Estimated by a model fitted to DFT

Within surrogate r2SCAN+rVV10, the tetragonal InGaAs2(100) [zincblende (110)]/cubic CsAu(110) interface is found to have a work of separation (WoS) of 0.66 J m-2.

a RuAl(110)/Co-ended CoSi(111) stack was studied in surrogate r2SCAN+rVV10 (remark: this method has passed no lab check, and failed one on pairs that react), where its interfacial cleavage energy equals 3.78 J m-2.